1L-WSi2N4 contacted by NbN(100) | ML-r2SCAN+rVV10 with HSE06 band edges (remark: this method failed a lab check) | electron barrier height: 0.07 eV
ZnF2 (zinc fluoride) [Fm-3m] | ML-hybrid DFT (HSE06) | estimated electronic band gap: 6.28 eV
cobalt aluminum oxide (Co3AlO6) [Ia-3] | ML-r2SCAN+U | shear elastic modulus: 135 GPa
Y4SbS2 [Cmcm], (001)-oriented surface | ML-DFT (r2SCAN) | workfunction: 3.23 eV
strontium nickel ruthenium oxide (Sr2NiRuO6) [I4/m] | ML-DFT (r2SCAN) | Drude plasma frequency: 1.50 eV
ScBi3Ti3O12 [Pc] | ML-DFT (r2SCAN) | electron band mass: 1.44 m0
amorphous Ti66Si28Hf6 oxide | ML-r2SCAN+rVV10 (remark: a learned potential made the glass) | density: 3.70 g/cm^3
SrSnO3–Sr0.5Pb0.5Sn0.5Ti0.5O3 heterointerface grown on NdScO3(001) | an ML model of a dielectric-dependent hybrid + spin-orbit coupling (remark: this method failed a lab check) | CBO (Sr0.5Pb0.5Sn0.5Ti0.5O3 relative to SrSnO3): 0.77 eV
largely disordered RuSc gate electrode on a-HfO2 | ML-DFT (r2SCAN) (remark: a learned potential made the glass) | work per unit area to separate the interface without relaxation: 4.42 J/m2
rock-salt LiI(110)/tetragonal CuGaSe2(110) heterointerface | ML-r2SCAN+rVV10 with HSE06 band edges | VBO (LiI relative to CuGaSe2): -1.34 eV
lutetium nickel phosphide (LuNi4P2) [P42/mnm], interstitial Ni diffusion, path: the easiest | ML-r2SCAN on a learned potential's paths | diffusion barrier: 0.67 eV
glassy SiO2–ZrO2–B2O3 (74.7 mol% SiO2, 20 mol% ZrO2, 5.3 mol% B2O3) | ML-r2SCAN+rVV10 (remark: a learned potential made the glass) | density: 2.70 g/cm^3
lithium platinum sulfide (Li2PtS2) [Cmc21] | ML-DFT (r2SCAN) | static relative permittivity: 12.0
bismuth nickel sulfide (BiNi2S4) [Fd-3m] | ML-DFT (r2SCAN) | E_form: -0.34 eV per atom
crystalline Sr3MgN4 gate electrode on a-HfO2 | ML-DFT (r2SCAN) (remark: a learned potential made the glass; this method failed a lab check) | effective work function: 3.52 eV
cubic Ca(100)/rhombohedral BaTiF6(10-10) | ML-r2SCAN+rVV10 with HSE06 band edges (remark: this method failed a lab check) | electron barrier height: 0.43 eV